Estimated by a model fitted to DFT

[ML-estimated HSE06] rutile SnO2, Y on Sn's site next to Zn on Sn's site: fixed-charge binding energy (q = +1) = 1.19 eV
[ML-estimated HSE06] MgO [Fm-3m], interstitially diffusing P carrying total charge +1, rock-salt: migration enthalpy = 1.28 eV
[surrogate HSE06] InGaZnO4 [P2/m], Sb-on-Zn substitution and Ca occupying one In site side by side, an ordered alloy: binding energy with pair and constituents neutral = 2.94 eV
[surrogate HSE] GaN, complex formed by a vanadium interstitial and Fe on the Ga site: binding energy (> 0 is attractive) for Fermi energy at the valence band edge = 0.18 eV
[ML-estimated HSE06] alpha-Al2O3 [R-3c], Mg substituting for Al immediately neighbouring Nb on the Al sublattice: neutral-state association energy = 4.94 eV
[ML-predicted HSE06] bulk 2H-WS2, interstitial O paired with interstitial O (remark: shallow levels aren't counted): E_C − ε(0/-2) = 0.33 eV
[ML-estimated HSE06] β-Ga2O3 [C2/m], nearest-neighbor pair of substitutional Te on the O sublattice and Br at an O site (remark: shallow levels aren't counted): +5/+3 level relative to the VBM = 0.59 eV
[ML-HSE06] silicon, As on Si's site next to F on Si's site: complex binding energy, As_Si(+1) + F_Si(-1) → As_Si–F_Si(0) = 1.67 eV
[ML-HSE06] hafnon, HfSiO4, one K atom in place of a host Hf atom next to a single Sn atom replacing Hf (remark: shallow levels aren't counted): E(+1/0) − E_VBM = 0.75 eV
[surrogate HSE06] β-Si3N4 [P63/m], Ti on Si's site next to interstitial Cr: binding energy of the 0 complex = 1.48 eV
[ML-estimated r2SCAN] Ge [Fd-3m], Sn_Ge with a neighbouring V_Ge in charge state +1, diamond-cubic: hopping barrier for long-range diffusion = 1.15 eV
[surrogate r2SCAN] ZrSiO4 [I41/amd], Ge_int [+4], zircon-type: migration enthalpy = 1.06 eV